crystal  space group  theory  result
Pt3SnAg3Ca  R-3m  ML-r²SCAN  estimated band gap Eg 0.0 eV
Ba7Mg2Mn3V2O20  R-3m  ML-r²SCAN+U  ΔEf -2.8 eV atom⁻¹